Compound, Space group, System, Method, Remark, Result
Ni8Mn4GeSi3, R-3m, (11-20)-oriented surface, ML-RPBE, -, DFT-RPBE adsorption energy E_ads of O -0.36 eV
Mg3N2, Ia-3, -, ML-r2SCAN meta-GGA, without LO-TO splitting, top zone-centre optical mode 624 cm^-1
ScNiBi2, P4/nmm, -, "ML-r2SCAN, quasi-harmonic to first order", -, average linear CTE at 300 K (r2SCAN) 17.5 ×10⁻⁶ K⁻¹
LaGe on top of H-terminated diamond(100), -, -, ML-r2SCAN meta-GGA, -, interface energy per unit area 1.03 J/m²
Bi2PtRuZr2, P1, -, ML-r2SCAN meta-GGA, -, B0 132 GPa
TiSe2/ML MoSi2N4 junction, -, -, ML-r2SCAN+rVV10 with HSE06 band edges, this method failed a lab check, n-type Schottky barrier height 1.79 eV
AgNbO3/LaScO3 heterostructure grown on NdGaO3(001), -, -, an ML model of a dielectric-dependent hybrid with spin–orbit coupling, this method failed a lab check, conduction band offset Ec(LaScO3) − Ec(AgNbO3) 3.22 eV
Al2MnCu9, P4/mmm, -, ML-r2SCAN meta-GGA, -, ΔHf -0.13 eV atom⁻¹
Rb3H12PbN4F5, P4_2/nnm, -, ML-r2SCAN meta-GGA, -, electronic part of the relative permittivity (εel) 2.41
Ge/Al0.8125Ga0.1875As0.1875P0.8125 on Ge(001), -, -, ML-HSE06 with spin–orbit coupling, this method failed a lab check, valence band offset Ev(Ge) − Ev(Al0.8125Ga0.1875As0.1875P0.8125) 1.28 eV
TiMnLa2O6, P2_1/c, -, ML-r2SCAN+U, -, shear modulus G 69 GPa
Rb4Li6Si2P3Pt15, P4332, -, ML-r2SCAN meta-GGA, -, B0 97 GPa
Ga3Cu, P4_2/mnm, (100)-oriented surface, ML-r2SCAN meta-GGA, -, surface energy γ 0.65 J/m²
bilayer AuOsSe4, -, -, ML-r2SCAN+rVV10, this method failed a lab check, reversible work of separation per unit interface area 0.471 J/m²
fluorite-type HgF2(100)/hexagonal MoSe2(0001) stack, -, -, ML-r2SCAN+rVV10 with HSE06 band edges, -, valence band offset Ev(HgF2) − Ev(MoSe2) -2.21 eV
TaTi15Te32, R-3m, -, ML-r2SCAN meta-GGA, -, estimated bandgap 0.00 eV
MnMgZn14Ge16As24P8, P1, -, ML-r2SCAN meta-GGA, -, B0 72 GPa
ZnS0.75Se0.25/In0.375Al0.0625Ga0.5625As0.125P0.875 on GaAs(001), -, -, ML-HSE06 with spin–orbit coupling, this method failed a lab check, conduction band offset Ec(In0.375Al0.0625Ga0.5625As0.125P0.875) − Ec(ZnS0.75Se0.25) 0.04 eV
MgS2, Pa-3, -, ML-HSE06 hybrid DFT, -, estimated bandgap 3.49 eV
AlMo3C2, P-1, -, "ML-r2SCAN, quasi-harmonic to first order", -, average linear CTE at 300 K (r2SCAN) 6.3 ×10⁻⁶ K⁻¹
Zn9Hf2YSi2, Immm, "V(Y) migration, path: the easiest", ML-r2SCAN on a learned potential's paths, -, activation barrier for hopping 2.94 eV
melt-quenched amorphous In0.53Ga0.27Si0.2O1.6, -, -, ML-r2SCAN meta-GGA, a learned potential made the glass, static relative permittivity 12.1
olivine-type LuLiSiO4, -, point defect V(Si), ML-r2SCAN with HSE06 band edges, further charges may be stable, E(0/+) - E_VBM 1.99 eV
NdPtAl, Pnma, (101) surface, ML-r2SCAN meta-GGA, -, surface energy γ 1.10 J/m²
SnAl2GaKP4, P6_3mc, (10-10)-oriented surface, ML-r2SCAN+rVV10, -, ionization potential (IP) 4.11 eV
Ti2Ga2BiLu2RbO12, Cm, -, ML-r2SCAN meta-GGA, -, r2SCAN high-frequency relative permittivity 4.58
interface between K(110) and SrF2(110) (fluorite structure), -, -, ML-r2SCAN+rVV10, this method failed a lab check, interfacial cleavage energy 0.34 J/m²
MgBeCl2As4, I-4, point defect V(As), ML-HSE06 hybrid DFT, further charges may be stable, E(0/+) - E_VBM 0.45 eV
CaSi2, P6_222, -, ML-r2SCAN meta-GGA, -, electron-phonon resistivity at 300 K 56 micro-ohm cm
BeCa2O3, C2/c, (001)-oriented surface, ML-r2SCAN meta-GGA, -, ionization potential (IP) 5.00 eV
Ge4Ga3Al5S16, P-1, (121)-oriented surface, ML-r2SCAN+rVV10, -, surface energy γ 0.48 J/m²
Zn0.6875Mg0.3125Se0.8125Te0.1875/In0.9375Ga0.0625As0.3125P0.6875 heterostructure grown on InP(110), -, -, ML-HSE06 with spin–orbit coupling, this method failed a lab check, conduction band offset Ec(In0.9375Ga0.0625As0.3125P0.6875) − Ec(Zn0.6875Mg0.3125Se0.8125Te0.1875) -0.50 eV